Learned estimates of DFT results for known or invented materials (not calculations)

[ML-DFT (r2SCAN)] AuPt₂Al [Cm, #8]: formation energy from the elements = -0.6 eV per atom
[ML-hybrid DFT (HSE06)] Sb₃S₄ [Pnma, #62]: estimated energy band gap = 0.4 eV
[ML-DFT (r2SCAN)] MgCu2 on CdSe(0001): areal energy density of the interface = -0.3 J/m^2
[ML-DFT (r2SCAN)] melt-quenched amorphous Y₀.₅₁Si₀.₃₇Sr₀.₁₂O₀.₉₇₁N₀.₄₃₆ (remark: a learned potential made the glass): estimated bandgap with tail states = 3.2 eV
[ML-DFT (r2SCAN)] Nb₃Mo on a-Al₂O₃ (remark: a learned potential made the glass): ideal work of separation with unrelaxed surfaces = 2.7 J/m^2
[ML-r2SCAN+rVV10] Cu2Zn3S4 [Fmmm]: mh = 0.8 m₀
[ML-hybrid DFT (HSE06)] UY₂CeO₈ [Pmmm, #47]: estimated energy band gap = 2.9 eV
[ML-r2SCAN with HSE06 band edges] ZnZrTa2O8 [P2], Ta on Zr's site (remark: further charges may be stable): (+/0) charge transition level above the VBM = 4.5 eV